ML-r2SCAN gives the largely disordered Al3Ru/ZrO2 interface, interfacial oxygen 4.5 nm⁻² (remark: a learned potential made the glass) a work of separation with slabs frozen at the interface geometry of 3.7 J m⁻².
ML-r2SCAN predicts that the crystalline HfN/SiO2 interface (remark: a learned potential made the glass) has a work of separation with slabs frozen at the interface geometry of 0.7 J m⁻².
ML-RPBE gives the PdAg6 (31-1) surface (C2/m) a DFT-RPBE adsorption energy E_ads of S of -0.5 eV.
ML-r2SCAN predicts that Pd3MgB (I4/mcm) has a plasma energy of 4.5 eV.
ML-r2SCAN predicts that Cl solute in hcp Co at 900 K has a Gibbs free energy of grain boundary segregation of -1.1 eV.
ML-r2SCAN predicts that Sn2ZrO6 (Pnnm) has a shear modulus μ of 95 GPa.
ML-r²SCAN+rVV10 gives RbSmTe2 (I4/mcm) an electron band mass of 0.5 mₑ.
ML-r2SCAN predicts that In7Pd8 (P-3m1) has a K_0 of 127 GPa.